Machine-learning estimates, not calculations

{"compound": "MoC(11-20) [P-6m2] grown on NiS(10-11) [R3m]", "method": "ML-predicted r²SCAN+rVV10", "ideal work of separation [J/m²]": 3.33}